Calculated results with some random noise added

According to approximate r²SCAN, diffusion of the S_{O}-V_{O} complex in zirconium(IV) silicate (ZrSiO4) [I4_1/amd, No. 141] (zircon-type, net charge 0) (remark: At the highest saddle the closed shell isn't the lowest electronic state) has an E_m (3D) of 4.11 eV.

According to approximate r²SCAN, F migration by the vacancy mechanism in GeO2 [P42/mnm] (rutile, on O's site, paired with a vacancy of O, charge +3) (remark: The guest and the vacancy have formal charges of one sign, so they may repel, and be kept together only by the definition) has a migration barrier E_m in the [0 0 1] direction of 1.5 eV.

At the approximate r²SCAN level, diffusion of the As_{Si}-V_{Si} complex in nickel monosilicide (NiSi) [Pnma, No. 62] (orthorhombic) shows a migration barrier E_m in the [0 1 0] direction of 1.96 eV.

According to approximate r²SCAN, diffusion of the S_{Si}-V_{Si} complex in elemental silicon (Si) (net charge 0) (remark: By r2SCAN's final energies the form with 2 unpaired electrons is 0.03 eV lower, but its own barrier failed a test; By HSE06's final energies the form with 2 unpaired electrons is 0.12 eV lower, but its own barrier failed a test) has an E_m (3D) of 2.4 eV.

At the approximate r²SCAN level, interstitial Co (Co_{i}) diffusion in boron monoarsenide (BAs) [F-43m, No. 216] (zinc-blende, net charge 0, unpaired electrons: 1) shows an E_m (3D) of 1.32 eV.

According to approximate r²SCAN, Fe migration by the vacancy mechanism in GaN [P63mc] (wurtzite, on Ga's site, paired with a vacancy of Ga, charge -3, unpaired electrons: 5) has a migration energy in the (0 0 1) plane of 1.96 eV.

According to approximate HSE, Au migration by the interstitial mechanism in BeO [P63mc] (wurtzite, charge -1) (remark: In r2SCAN a form with the displaced host atom further from the guest, or the host further rearranged, lies up to 0.3 eV below the lowest compact form) has a migration energy in the (0 0 1) plane of 1.6 eV.

According to approximate r²SCAN, Ta migration by the interstitial mechanism in Ge [Fd-3m] (diamond-cubic, charge +1, unpaired electrons: 2) has an E_m (3D) of 0.89 eV.

According to approximate HSE, interstitial Ru (Ru_{i}) diffusion in lithium metatantalate (LiTaO3) [R3c, No. 161] (rhombohedral, doubly positive) has an E_m (3D) of 3.04 eV.

At the approximate r²SCAN level, diffusion of the W_{Cu}-V_{Cu} complex in copper (Cu) shows an E_m (3D) of 1.5 eV.

At the approximate r²SCAN level, interstitial N (N_{i}) diffusion in metallic silver (Ag) shows an E_m (3D) of 0.9 eV.

At the approximate r²SCAN level, interstitial N (N_{i}) diffusion in columbium (Nb) shows an E_m (3D) of 1.06 eV.